According to ML-r²SCAN, the (211) surface of DyV2Zn4 [I4/mmm] has a work function of 3.81 eV.
According to ML-r²SCAN, quasi-harmonic to first order, orthorhombic Cd2HgB13 [Pcca, No. 54] has a r2SCAN-calculated average linear thermal expansivity at T = 300 K of 6.7 ×10⁻⁶ K⁻¹.
At the ML-r²SCAN level, a (010)-oriented surface of orthorhombic AlBO3 [Cmcm, No. 63] shows a r2SCAN-calculated chlorine adsorption energy ΔE_Cl of 1.15 eV.
According to ML-r²SCAN, the (110) surface of Au2Se [Pn-3m] has a specific surface energy of 0.39 J/m².
At the ML-r²SCAN and r²SCAN+rVV10 level, monoclinic HgIn2Se2S2 [C2, No. 5] shows an electronic contribution to the dielectric constant of 6.97.
At the ML-r²SCAN+rVV10 level, melt-quenched amorphous Si47Ge19Se34 (remark: a learned potential made the glass) shows an elastic modulus (E) of 55 GPa.
At the ML-HSE level, triclinic Cs2HgSnS4 [P-1, No. 2] shows a predicted band-gap energy of 3.05 eV.
According to ML-r²SCAN, orthorhombic Th2Ru2Sn [Cmmm, No. 65] has a formation energy from the elements of -0.59 eV per atom.
According to ML-r²SCAN+rVV10 with HSE06 band edges, cubic MgO(100)/monoclinic AlWO4(20-1) has a valence band lineup (MgO measured from AlWO4) of 0.26 eV.
At the ML-r²SCAN+rVV10 level, the (010) surface of Cs2SnSb2 [Ibam] shows a specific surface energy of 0.19 J/m².
At the ML-r²SCAN+rVV10 level, melt-quenched amorphous La0.46Hf0.38Si0.16O0.904N0.578 (remark: a learned potential made the glass) shows a formation energy per atom of -2.81 eV per atom.
At the ML-r²SCAN level, the (011) surface of Ag8Zn3Sc4RuF28 [P1] shows a specific surface energy of 0.46 J/m².
At the ML-HSE06 + SOC level, the junction between Ga0.5In0.5As and GaAs grown on GaAs(110) (remark: this method failed a lab check) shows a valence band lineup (In0.5Ga0.5As measured from GaAs) of 0.24 eV.
At the ML-r²SCAN level, CuZn2Ga6 [Immm] shows a Drude plasma energy ħΩ_p of 7.24 eV.
At the ML-r²SCAN level, tetragonal BaY3Al2BiSb3 [P-4m2, No. 115] shows a Drude plasma energy ħΩ_p of 3.21 eV.
At the ML-r²SCAN+rVV10 on a learned potential's paths level, vacancy-mediated gold self-diffusion in cubic Rb2Te2AsPdAu3 [F-43m, No. 216] (path: the easiest) shows a diffusion energy barrier of 0.46 eV.
According to ML-r²SCAN with HSE06 band edges, boron-site germanium (Ge_B) in takedaite (Ca3(BO3)2) (remark: further charges may be stable) has a (0/1-) level relative to the valence band maximum of 3.16 eV.
According to ML-r²SCAN, monoclinic Ge2N [Pm, No. 6] has a r2SCAN electronic dielectric constant of 11.2.
According to an ML model of a dielectric-dependent hybrid + SOC, β-Al0.25In0.5Ga1.25O3/β-Al0.75Ga1.25O3 on β-Al0.75In0.5Ga0.75O3(001) (remark: this method failed a lab check) has a conduction band lineup (β-Al0.75Ga1.25O3 measured from β-Al0.25In0.5Ga1.25O3) of 0.68 eV.
At the ML-r²SCAN with HSE06 band edges level, zinc-site lithium (Li_Zn) in trigonal MgZn2N2 [P-3m1, No. 164] (remark: further charges may be stable) shows a (0/1-) level relative to the valence band maximum of 0.01 eV.
At the ML-r²SCAN level, a (111)-oriented surface of orthorhombic CaMgAuAl [Amm2, No. 38] shows a specific surface energy of 0.88 J/m².
According to ML-r²SCAN, amorphous Sc71Mg21Ti8 oxide (remark: a learned potential made the glass) has a predicted bandgap with tail states of 3.53 eV.
At the ML-DD-RSH-CAM level, selenium-site platinum (Pt_Se) in monoclinic W2SeS3 [Pm, No. 6] (remark: further charges may be stable) shows a (1+/0) level relative to the valence band maximum of 0.05 eV.
At the ML-r²SCAN with HSE06 band edges level, YRh on ZnSe(001) (remark: this method failed a lab check) shows an electron barrier height of 0.55 eV.